Estimates, from a fitted model

Columns: ML-estimated melting point [K]; ML-estimated heat conductivity [W m⁻¹ K⁻¹]
MgCaO2 is 2567, 14.2
Gd2Pd is 1249, 7.8
Cu3PCl3 is 736, 0.73
RbCs3Cl4 is 889, 0.70
holmium(III) telluride (Ho2Te3) is 1831, 1.36
KIn5O8 is 1910, 6.3
I2O7 is 465, 5.6
Na7F2 is 615, 62
NaOZrN is 2046, 6.6
TbBr2H is 1045, 2.90
TbAgPd3 is 1596, 52
KB2 is 1535, 29.3
P4Cu15 is 1143, 23.9
Re3Ge6.92Ga0.08 is 1585, 13.4
ruthenium tetroxide (RuO4) is 323, 3.62
V17NiGeC14 is 2278, 12.1